Estimated by a model fitted to DFT

| compound | symmetry | case | functional | result |
|---|---|---|---|---|
| ZnO | P63mc | Ti migration by the vacancy mechanism, wurtzite, on Zn's site, paired with a vacancy of Zn, charge -1 | ML-HSE06 | hopping barrier for long-range diffusion 1.46 eV |
| α-quartz SiO2 | - | nearest-neighbor pair of a vacancy on the O site and substitutional Te on the O sublattice | surrogate HSE06 | binding energy (positive if they attract) (Te_O(-1) + v_O(0) → Te_O–v_O(-1)) 1.49 eV |